Surrogate-model predictions

ML-estimated r²SCAN+rVV10 run on orthorhombic Ru2Si (100) on rhombohedral SbI3 (01-12) (remark: this method failed a lab check: work of separation) finished: work of separation = 2.5 J/m²